- SrSe [R3m], temperature: 300: ML-r²SCAN+rVV10 isotope-pure κph at room temperature, averaged over directions (BTE, r2SCAN) 9.6 W/m-K
- Cd4MgCsSi5P5 [P3m1, trigonal], absolute temperature 300 K: ML-r²SCAN isotopically pure lattice thermal conductivity 2.84 W/m-K
- Rb6Ba3ScBi5O17 [P2221], at 300 K: ML-r²SCAN isotopically pure lattice thermal conductivity 1.18 W/m-K
- Pb2Rb2Si2O7 [P-1, triclinic]: ML-r²SCAN isotope-pure κph at room temperature, averaged over directions (BTE, r2SCAN) 1.14 W/m-K
- DyI3 [Cmcm]: ML-r²SCAN+rVV10 isotope-pure κph at room temperature, averaged over directions (BTE, r2SCAN) 1.33 W/m-K
- PtGaInSe6 [Amm2, orthorhombic], absolute temperature 300 K: ML-r²SCAN isotopically pure lattice thermal conductivity 2.73 W/m-K
- Zn16Si8O31Se [P1], at 300 K: ML-r²SCAN isotopically pure lattice thermal conductivity 4.7 W/m-K
- Cd2Mg2O3Se [C2, monoclinic], absolute temperature 300 K: ML-r²SCAN+rVV10 isotopically pure lattice thermal conductivity 6.1 W/m-K
- C7H13N3 [P-1, triclinic], absolute temperature 300 K: ML-r²SCAN+rVV10 isotopically pure lattice thermal conductivity 1.70 W/m-K
- Pt3Sr2O8 [R-3m, rhombohedral], absolute temperature 300 K: ML-r²SCAN isotopically pure lattice thermal conductivity 21.9 W/m-K
- InBr3 [C2/m, monoclinic], absolute temperature 300 K: ML-r²SCAN+rVV10 isotopically pure lattice thermal conductivity 1.43 W/m-K
- CrLiTe2 [P63/mmc, hexagonal], absolute temperature 300 K: ML-r²SCAN+rVV10 isotopically pure lattice thermal conductivity 3.9 W/m-K